# Output of a DFT surrogate for materials that may not exist (not simulated directly)

| formula | space group | theory | remark | predicted E_g [eV] |
|---|---|---|---|---|
| tetragonal Bi2CoTmSr4At2H3 | I4mm | ML-HSE06 | 4f levels left out | 0.60 |
| Li6SbAsSe8 | Pmn21 | ML-GW (G₀W₀@HSE06) | - | 2.92 |
| monoclinic ordered BeCdTe0.5Se1.5 | C2 | ML-G0W0 with spin-orbit coupling | - | 2.81 |
| monoclinic Mg2ScO5Ga | P2/m | ML-HSE06 | - | 5.02 |
| TlPb4Sb3O13 | R3m | ML-HSE06 | - | 1.91 |
| monoclinic PuYbSi2O7 | C2 | ML-HSE06 | - | 1.38 |
| tetragonal AlCu2GeS4 | I-42m | ML-HSE06 | - | 0.00 |
| monoclinic C12H8AgN2O4 | P21/c | ML-HSE06 | - | 2.93 |
| triclinic Nb2CrO5N | P-1 | ML-HSE06 | - | 2.87 |
| Ba6La2Al5Ta3O24 | R-3m | ML-HSE06 | - | 4.90 |
| orthorhombic La3RbO5 | Pnma | ML-HSE06 | - | 4.96 |
| cubic Ta3LiO3 | Pm-3m | ML-HSE06 | - | 0.00 |
| tetragonal Ga4Mn2Sb6S17 | P-4b2 | ML-HSE06 | - | 2.31 |
| tetragonal Nb6Te3Se4 | I41/a | ML-HSE06 | - | 0.00 |
| triclinic C14H14O2Se | P-1 | ML-HSE06 | - | 3.75 |
| Ga7BP4As4 | P2 | ML-HSE06 | - | 1.70 |
| monoclinic RhRb2Cs2O4 | C2/m | ML-DD-r²SCANH with spin-orbit coupling | - | 3.24 |
| RuP3 | C2/c | ML-HSEsol | - | 1.46 |
| tetragonal ordered AgAl0.5Ga0.5Se2 | I-4 | ML-DD-r²SCANH with spin-orbit coupling | - | 2.15 |
| FeAs3 | Im-3 | ML-DD-r²SCANH with spin-orbit coupling | - | 0.53 |
| HgBeO2 | Immm | ML-HSE06 | - | 2.39 |
| monoclinic Hg3K2Ge2Se8 | C2 | ML-HSE06 | - | 1.97 |
| orthorhombic CsSH2 | Pnma | ML-HSE06 | - | 4.34 |
| monoclinic BiNbBe2O6 | C2 | ML-HSE06 | - | 4.32 |